crystal	space group	case	method	remark	result
NbN	I41md	(001) surface	an ML model of the study of adsorption in HSE06+D4 (starting from r²SCAN's structures)	-	E_ads(S) from HSE06+D4 -3.1 eV
two-layer NiPS3	-	-	ML-r²SCAN+rVV10	this method failed a lab check	work of separation 0.28 J m⁻²
BaSn0.25Ti0.75O3/K0.5Ag0.5NbO3 heterojunction on a (001) BaSn0.5Ti0.5O3 substrate	-	-	an ML model of a dielectric-dependent hybrid + spin-orbit coupling	this method failed a lab check	CBM of K0.5Ag0.5NbO3 relative to BaSn0.25Ti0.75O3 -0.4 eV
a-W0.83C0.08H0.09 (1.928 g/cm3)	-	-	ML-r²SCAN+rVV10	a learned potential made the glass	modulus of elasticity in tension 217 GPa